Surrogate-model predictions

cubic Ag(100) on a cubic ThRh3(100) substrate; estimated r2SCAN+rVV10; ideal work of separation (W_sep): 3.62 J/m^2
trigonal SrZn2P2(0001) on a hexagonal CaIn2P2(0001) substrate; estimated r2SCAN+rVV10; ideal work of separation (W_sep): 1.32 J/m^2
hexagonal Hf(0001) on a cubic Ba2MgWO6(111) substrate; estimated r2SCAN+rVV10 (remark: this method failed a lab check: work of separation); ideal work of separation (W_sep): 1.76 J/m^2
rhombohedral SrCN2(11-20) on an orthorhombic RuAs2(010) substrate; estimated r2SCAN+rVV10; ideal work of separation (W_sep): 0.78 J/m^2
orthorhombic Cu2GeTe3(010) on a cubic Na(110) substrate; estimated r2SCAN+rVV10; ideal work of separation (W_sep): 1.46 J/m^2
Fm-3m Co2MnGa(111) on Fm-3m Au(111); estimated r2SCAN+rVV10; ideal work of separation (W_sep): 3.22 J/m^2
CoAl(110)–rock salt-structured BaO(001) interface; estimated r2SCAN+rVV10 (remark: this method failed a lab check: a work of adhesion's change between two substrates); separation work: 0.7 J/m^2
cubic Nb(100) on a cubic Au(100) substrate; estimated r2SCAN+rVV10; ideal work of separation (W_sep): 4.02 J/m^2
cubic Li(111) on a rhombohedral Ti5Al2C3(0001) substrate; estimated r2SCAN+rVV10; ideal work of separation (W_sep): 1.91 J/m^2
R-3m KDyS2(0001) on I222 Ag2BaSnSe4(010); estimated r2SCAN+rVV10; ideal work of separation (W_sep): 0.33 J/m^2
cubic C(110) on an orthorhombic AlGaN2(100) [wurtzite (11-20)] substrate; estimated r2SCAN+rVV10; ideal work of separation (W_sep): 2.49 J/m^2
tetragonal Hf2Si(001) on a monoclinic Ni5Ge3(100) substrate; estimated r2SCAN+rVV10; ideal work of separation (W_sep): 4.94 J/m^2
cubic YB12(110) on a tetragonal Si3Ge(110) [diamond structure (100)] substrate; estimated r2SCAN+rVV10 (remark: this method failed a lab check: work of separation); ideal work of separation (W_sep): 2.45 J/m^2
Ga(010)–Re-terminated rhenium diboride-structured ReB2(0001) interface; estimated r2SCAN+rVV10 (remark: this method has passed no lab check, and failed one on pairs that react); separation work: 3.63 J/m^2
I41md TaP(001) on Pm-3m TmAu(100); estimated r2SCAN+rVV10; ideal work of separation (W_sep): 3.76 J/m^2
tetragonal V3B2(110) on an orthorhombic FeB(110) substrate; estimated r2SCAN+rVV10; ideal work of separation (W_sep): 5.15 J/m^2